Estimated by a model fitted to DFT

compound	functional	work of separation W$_{sep}$ [J/m2]
Zr$_5$Si$_3$ (10$\bar{1}$0)/MgAg (100) junction	ML-estimated r2SCAN+rVV10	2.81